{"compound": "Ga₀.₄₃₇₅In₀.₅₆₂₅P/GaP₀.₅As₀.₅ heterojunction (substrate: GaAs₀.₉₃₇₅P₀.₀₆₂₅(001))", "method": "ML-HSE06 with spin–orbit coupling", "remark": "this method failed a lab check", "E_c(GaAs₀.₅P₀.₅) - E_c(In₀.₅₆₂₅Ga₀.₄₃₇₅P) [eV]": 0.17}
{"compound": "ScInIrO6", "space_group": "P1", "method": "ML-r2SCAN+U and HSE06", "high-frequency relative permittivity": 6.70}
{"compound": "In₀.₅Al₀.₁₈₇₅Ga₀.₃₁₂₅As/Zn₀.₄₃₇₅Cd₀.₁₈₇₅Mg₀.₃₇₅Se heterojunction (substrate: GaAs(001))", "method": "ML-HSE06 with spin–orbit coupling", "remark": "this method failed a lab check", "E_c(Zn₀.₄₃₇₅Cd₀.₁₈₇₅Mg₀.₃₇₅Se) - E_c(In₀.₅Al₀.₁₈₇₅Ga₀.₃₁₂₅As) [eV]": 0.24}
{"compound": "BaGd2O4", "space_group": "Pnma", "method": "ML-GW (G0W0@HSE06)", "estimated band gap [eV]": 5.65}
{"compound": "O in Al at 500 K", "method": "ML-r2SCAN", "free energy change per solute atom on segregation from the bulk to grain boundaries [eV]": -0.34}
{"compound": "GaS(0001)/SiC(110) (F4̄3m) junction", "method": "ML-r2SCAN+rVV10", "remark": "this method failed a lab check", "work of separation per unit area [J m⁻²]": 0.30}
{"compound": "Ca6GdIn4O5", "space_group": "P21/c", "method": "ML-HSE06", "estimated band gap [eV]": 0.00}
{"compound": "La₂Se₃", "space_group": "Fddd, #70", "system": "Ca_{La}", "method": "an ML model of the study of a defect (r2SCAN, against HSE06's band edges)", "remark": "further charges may be stable", "energy of formation of the defect with the Fermi energy at the gap centre, in the growth limit that favours it [eV]": 0.51}
{"compound": "CaGeF₆", "space_group": "C2/m, #12", "method": "ML-r2SCAN+rVV10", "effective mass (holes) [m_e]": 7.5}
{"compound": "monolayer WSSe (S side down)/Ta(111)", "method": "ML-r2SCAN+rVV10 with HSE06 band edges", "remark": "this method failed a lab check", "electron barrier height [eV]": 0.69}
{"compound": "Ni contact on O-terminated diamond(001)", "method": "ML-r2SCAN with HSE06 band edges", "remark": "this method failed a lab check", "electron barrier height [eV]": 3.48}
{"compound": "ScTi7Mn6AlGe6", "space_group": "Cm", "method": "ML-r2SCAN", "bulk modulus K [GPa]": 102}